Estimates for ideal, clean interfaces

Task: estimate the ML-estimated r2SCAN+rVV10 result for a vanadium monoboride (010)/LaZn5(11-21) junction.
Answer: work of separation W_sep 3.48 J/m²